formula  space group  method  cohesive energy with SOC [eV/atom]
La4CoRu  P21/c, monoclinic  ML-r2SCAN  4.47